ML estimates for materials that may not exist (not calculations):

Within an ML model of a dielectric-dependent hybrid with spin–orbit coupling, the β-Al<sub>0.25</sub>In<sub>0.25</sub>Ga<sub>1.5</sub>O<sub>3</sub>/β-(Al<sub>x</sub>Ga<sub>1−x</sub>)<sub>2</sub>O<sub>3</sub> (x = 0.375) heterojunction grown on β-In<sub>0.25</sub>Ga<sub>1.75</sub>O<sub>3</sub>(010) (remark: this method failed a lab check) is found to have a hole barrier from the first layer into the second of -0.03 eV.